Approximate values from a learned model for materials that may not exist

Calculations on dysprosium stannate (Fd-3m) with ML-HSE (remark: 4f levels left out) yield an estimated band gap of 4.58 eV. Calculations on Ag2HgI3Cl (Cm) with ML-HSE yield an estimated band gap of 2.04 eV. Calculations on Ba3Al3N5 (C2/c) with ML-HSE yield an estimated band gap of 2.86 eV. With ML-HSE, we obtain for BaNiTeO6 (I-4) an estimated band gap of 2.79 eV. With ML-HSE, we obtain for Ca2CdP2 (Pm) an estimated band gap of 1.72 eV. With ML-HSE, we obtain for Ba4Sr2Pa3N3O9 (P21) an estimated band gap of 3.23 eV. With ML-HSE, we obtain for RbH2YbV2O8 (P-3m1) an estimated band gap of 4.48 eV. Calculations on Ga8Ni9Sn8Au3 (R-3m) with ML-HSE yield an estimated band gap of 0.00 eV. Calculations on AlTiTaO6 (Pc) with ML-HSE yield an estimated band gap of 4.09 eV. Calculations on YVO2I2 (Pmm2) with ML-HSE yield an estimated band gap of 2.03 eV. With ML-HSE, we obtain for C15H15Cl5Ag5N3S3 (Cm) an estimated band gap of 3.09 eV. Calculations on K2TaNbO6 (P21/c) with ML-PBE0 yield an estimated band gap of 4.27 eV.